ML-r2SCAN+rVV10 predicts that a neutral vacant Te site in In₂TeSe₄ (I4/m) (μ_Te at the Te-rich limit) has a formation energy of 1.7 eV. ML-r2SCAN meta-GGA predicts that Cu2PbMgS4 (I-4) has a shear modulus of 21 GPa. ML-r2SCAN+rVV10 with HSE06 band edges predicts that monolayer α-In2Se3 (octahedral In down) on VTe2 (remark: this method failed a lab check) has an electron barrier of -0.2 eV. ML-HSE06 hybrid DFT predicts that RbLiBeF4 (P63) has a predicted band gap of 9.3 eV. ML-r2SCAN+rVV10 predicts that the (011) surface of CuHgAlSe3 (C2221) has a surface energy of 0.5 J/m². ML-r2SCAN meta-GGA predicts that the CaGeO₃ (010) surface (Cc) has a surface energy of 1.0 J/m². ML-r2SCAN+rVV10 gives Zn2Si2As3P (C2) (at 300 K) an isotopically pure lattice thermal conductivity of 22 W/(m K). ML-HSE06+SOC gives ZnO/Mg0.3125Cd0.25Zn0.4375O on Al0.1875Ga0.8125N(0001) (remark: this method failed a lab check) a hole barrier from the first layer into the second of 0.2 eV. ML-r2SCAN meta-GGA predicts that amorphous Al64Si36 oxynitride with 20% N (remark: a learned potential made the glass) has a predicted gap with tail states of 3.5 eV. ML-r2SCAN+rVV10 with HSE06 band edges gives ZnGa₂Te₄(001) covered by rhombohedral BaTiO₃(112̄0), lattice match 2 a valence offset (film less substrate) of -3.0 eV. ML-r2SCAN meta-GGA predicts that the Pd₃Pb/AlGaN₂(0001̄) interface has an interface energy of 1.8 J/m². ML-r2SCAN meta-GGA predicts that the Pt₂Si/AlGaN₂(101̄0) interface has an interface energy of 1.4 J/m². an ML model of a learned potential gives amorphous Al70La17Y10Si3 oxide a density of 3.9 g/cm³. ML-r2SCAN meta-GGA gives Ti₂Y₂O₅S₂ (I4/mmm) (calculated at 300 K) an isotopically pure lattice thermal conductivity of 7 W/(m K). ML-r2SCAN meta-GGA gives Bi₂SnCd₂Al₄Te₁₂ (R3̄m) an electronic permittivity by r2SCAN of 10. ML-r2SCAN meta-GGA gives Ru₄Os₁₂Mo₃Cr (P4/mmm) a bulk modulus of 357 GPa. ML-r2SCAN+rVV10 gives Ba(110) deposited on NaTaO₃(120) (remark: this method failed a lab check) a work of separation of 1.3 J/m². ML-r2SCAN meta-GGA gives ReV₁₂Ge₃ (P3m1) a phonon-limited resistivity at 300 K of 146 μΩ cm. ML-r2SCAN and r2SCAN+rVV10 predicts that ordered BaS₀.₅Se₀.₅ (R3̄m) has a static dielectric constant of 12. ML-HSE06 hybrid DFT predicts that C₈H₇CoN₃O₂S₂ (P1̄) has a predicted band gap of 3.1 eV. ML-r2SCAN meta-GGA predicts that Au₄Y₂Li (P3̄1m) has a bulk modulus of 83 GPa. ML-r2SCAN+rVV10 gives amorphous (WO₃)₀.₄₇(SiO₂)₀.₂₆(HfO₂)₀.₂₇ (remark: a learned potential made the glass) a Young's modulus of 50 GPa. ML-r2SCAN+rVV10 gives amorphous (Sc₂O₃)₀.₅(La₂O₃)₀.₁₆₇(SiO₂)₀.₃₃₃ (remark: a learned potential made the glass) a density of 4.2 g/cm³. ML-r2SCAN+rVV10 gives PuHgTlS₃ (Cmcm) a hole mass of 2.3 m_e.